However they are worded, all statements below give machine-learned estimates of the named method's results, not calculations or measurements. Some random noise has been added.

The value we adopt for the estimated r2SCAN+rVV10 relaxed work of separation of K(110) in contact with Co2Si-type Ni2Si(100) across an interface containing Mg at an areal density of 11.6 nm^-2 (remark: this method has passed no lab check, and failed one on pairs that react) is 0.78 J/m2.
With exchange and correlation described by estimated r2SCAN+rVV10, the relaxed separation work for the interface between In(101) and TiSi-ended Mn5Si3-type Ti5Si3(10-11) containing Cl at 0.92 monolayer coverage (remark: this method has passed no lab check, and failed one on pairs that react) is 0.6 J/m2.
With estimated r2SCAN, the relaxed separation energy per unit area for the Ag(001)/Sc2O3(110) (bixbyite structure) stack with 2.9 atoms of H per square nanometre between the layers (remark: not checked against measurements) is 0.7 J/m².
For reference, the estimated r2SCAN relaxed film-substrate work of separation for the interface between Ir(001) and TiO2-ended BaTiO3(001) (cubic perovskite structure) containing 9.5 atoms of C per square nanometre (remark: not checked against measurements) is 1.3 J/m².
Estimated r2SCAN puts the relaxed work of separation (impurity left on the energetically preferred surface) for Rh(111) on baddeleyite-type ZrO2(-111) with Cl at 3/4 monolayer coverage between them (remark: not checked against measurements) at 0.4 J/m2.
Using estimated r2SCAN+rVV10, we find that the impurity-modified work of separation for Ru(0001) deposited over a sheet density of 1.3e15 H atoms per cm² on MgO(110) (rock salt structure) (remark: this method failed a lab check: a work of adhesion's change between two substrates) is 1.70 J/m2.
